Surrogate-model predictions

With ML-predicted r²SCAN+rVV10, we obtain for Ca-ended CaZrO3(010) with a Ti(0001) overlayer (remark: this method failed a lab check: a work of adhesion's change between two substrates) a reversible work per unit area to separate the interface into two free surfaces of 1.81 J m⁻². With ML-predicted r²SCAN+rVV10, we obtain for Mg(0001) on Pb-ended PbTiO3(100) (tetragonal perovskite structure) (remark: this method failed a lab check: a work of adhesion's change between two substrates) a reversible work per unit area to separate the interface into two free surfaces of 0.65 J m⁻². With ML-predicted r²SCAN+rVV10, we obtain for SrMg2N2(0001) on an AgAlTe2(101) substrate a work per unit area to separate the interface into two free surfaces of 0.67 J m⁻². Calculations on Pd3Te2(010) on a ZrW2(110) substrate with ML-predicted r²SCAN+rVV10 yield a work per unit area to separate the interface into two free surfaces of 3.95 J m⁻². With ML-predicted r²SCAN+rVV10, we obtain for C2/m MgV2O6(001) on P-6m2 GaSe(0001) a work per unit area to separate the interface into two free surfaces of 0.25 J m⁻². With ML-predicted r²SCAN+rVV10, we obtain for ZrC(100) on a NbSe3(001) substrate a work per unit area to separate the interface into two free surfaces of 0.81 J m⁻². Calculations on AlP(111)A on a NaHoS2(0001) substrate with ML-predicted r²SCAN+rVV10 yield a work per unit area to separate the interface into two free surfaces of 0.81 J m⁻². With ML-predicted r²SCAN+rVV10, we obtain for Mo-ended Mo3Si(110) with a Pb(111) overlayer (remark: this method has passed no lab check, and failed one on pairs that react) a reversible work per unit area to separate the interface into two free surfaces of 2.52 J m⁻². With ML-predicted r²SCAN+rVV10, we obtain for BAs(100) on an AgCd2GaS4(100) substrate a work per unit area to separate the interface into two free surfaces of 1.29 J m⁻². With ML-predicted r²SCAN+rVV10, we obtain for HoRh(110) on a Tl(10-10) substrate a work per unit area to separate the interface into two free surfaces of 1.71 J m⁻². Calculations on LaMg2(100) on a cubic NbN(100) substrate with ML-predicted r²SCAN+rVV10 yield a work per unit area to separate the interface into two free surfaces of 2.09 J m⁻². With ML-predicted r²SCAN+rVV10, we obtain for P-4m2 InGaAs2(001) [zincblende (100)] on P42/ncm AuBr(001) a work per unit area to separate the interface into two free surfaces of 0.34 J m⁻². Calculations on Fm-3m YH2(111) on R-3m Bi2Te2S(0001) with ML-predicted r²SCAN+rVV10 (remark: this method failed a lab check: work of separation) yield a work per unit area to separate the interface into two free surfaces of 0.84 J m⁻². Calculations on Cu(100) on a HfTe5(021) substrate with ML-predicted r²SCAN+rVV10 yield a work per unit area to separate the interface into two free surfaces of 1.33 J m⁻². With ML-predicted r²SCAN+rVV10, we obtain for Sr(0001) on a Cu3Au(110) substrate a work per unit area to separate the interface into two free surfaces of 2.46 J m⁻². With ML-predicted r²SCAN+rVV10, we obtain for I4/mmm In(101) on Fm-3m Rh2P(111) a work per unit area to separate the interface into two free surfaces of 2.21 J m⁻².